Rough figures, taken from calculations and perturbed at random.

Turning to F on O's site next to Mg on Hf's site in monoclinic HfO2 (P21/c), the approximate HSE association energy (positive if bound) for neutral pair from neutral constituents amounts to 4.79 eV.
At the approximate HSE level, the association energy (positive if bound) for neutral pair from neutral constituents for Si on As's site next to Te on As's site in zinc-blende GaAs (F-43m) is 1.63 eV.
The value we adopt for the approximate HSE association energy (positive if bound) for neutral pair from neutral constituents of the As–C complex (As_Si–C_Si) in zincblende Si0.5Ge0.5 (alloy in an ordered configuration) (remark: C_Si(0) can rearrange into a lower defect) is about 0.37 eV.
Our approximate HSE estimate of the association energy (positive if bound) for neutral pair from neutral constituents for the H–H complex (H_i–H_i) in 3C-SiC is 2.38 eV.
If you need the association energy (positive if bound) for neutral pair from neutral constituents for the O–vacancy complex (O_F–V_F) in cubic CaF2, approximate HSE gives 4.27 eV.
We consider the Al–Be complex (Al_Ga–Be_Ga) in hexagonal GaN, for which the approximate HSE association energy (positive if bound) for neutral pair from neutral constituents is about 0.33 eV.
Result for C on O's site next to Zr on Ga's site in beta-Ga2O3 (C2/m), approximate HSE level, association energy (positive if bound) for neutral pair from neutral constituents: about -0.1 eV.
Question: For N on P's site next to Sn on In's site in zinc-blende InP (F-43m), what is the association energy (positive if bound) for neutral pair from neutral constituents in approximate HSE? Answer: -0.18 eV.
In the approximate HSE description of the Hf–Zr complex (Hf_Al–Zr_Al) in alpha-Al2O3 (#167), the association energy (positive if bound) for neutral pair from neutral constituents is 1.98 eV.
Method: approximate HSE; property: association energy (positive if bound) for neutral pair from neutral constituents; structure: the Be–C complex (Be_Al–C_As) in B3 AlAs (remark: Be_Al–C_As(0) may not be converged); value: -0.67 eV.
Next is the Sc–vacancy complex (Sc_Si–V_C) in 4H-SiC (#186), where approximate HSE puts the association energy (positive if bound) for neutral pair from neutral constituents at 3.47 eV.
The approximate HSE number for the association energy (positive if bound) for neutral pair from neutral constituents of the In–vacancy complex (In_Ga–V_O) in monoclinic Ga2O3 is about 0.53 eV.
Property: association energy (positive if bound) for neutral pair from neutral constituents; system: the B–S complex (B_Ga–S_N) in wurtzite GaN (#186); approximate HSE value: 0.12 eV.
Within the approximate HSE approximation, the association energy (positive if bound) for neutral pair from neutral constituents for the N–Y complex (N_O–Y_Ge) in hexagonal GeO2 (remark: N_O–Y_Ge can rearrange into a lower defect; Y_Ge can rearrange into a lower defect) takes the value about 1.66 eV.
